We used a machine-learned model to estimate what the named method would give for every value below; these are not calculations or measurements. Some random noise has been added.

Our ML-predicted HSE06 estimate of the E$_{bind}$ for neutral defects (positive if bound) for La on In's site next to interstitial Mn in bixbyite In2O3 (Ia-3) is about 0.12 eV.
Our ML-predicted HSE06 estimate of the pairing energy for neutral pair from neutral constituents (positive means attraction) for a vanadium dopant on a Si site paired with the Zn interstitial in zincblende SiGe (ordered alloy) is 2.8 eV.
For reference, the ML-predicted HSE06 association energy (energy released on pairing) for neutral pair from neutral constituents for the Al(i)-Al(i) complex in diamond-cubic Ge is 1.0 eV.
For a vacancy with one Mg and three Se on neighbouring lattice sites in diamond-cubic Ge, we find the ML-predicted HSE06 total binding energy (neutral cluster relative to all its separate neutral parts, positive if bound) to be 7.6 eV.
Based on ML-predicted r²SCAN, the solute segregation energy (energy with the dopant at its preferred interface site less that with it in the semiconductor) for interstitial O at the Si (001) face beneath a layer of a-Sc<sub>0.9</sub>Al<sub>0.1</sub>O<sub>1.5</sub> (remark: an idealized interface; a learned potential made the glass) is estimated at about -1.2 eV.
Entry for interstitial Cl next to interstitial Pt in monoclinic ZrO2 (P21/c): ML-predicted HSE06 Eb (neutral defects, positive means attraction) = 3.7 eV.
For a single Cu interstitial where TaRh<sub>3</sub> (relaxed from COD 1537859) meets Si (110) (remark: an idealized interface), the bulk-to-interface segregation energy expected from ML-predicted r²SCAN is -1.5 eV.
With ML-predicted r²SCAN, the interface segregation energy (referenced to the dopant inside the semiconductor, negative if the best interface site attracts it) for the IrSn<sub>2</sub>/Si (110) heterointerface hosting one Nb atom in an interstitial position (remark: an idealized interface) is about -2.0 eV.
Question: For an interface between Mo and SiGe (110) containing one Al atom in place of a host Si atom (remark: an idealized interface), what is the dopant segregation energy in ML-predicted r²SCAN? Answer: about -0.9 eV.
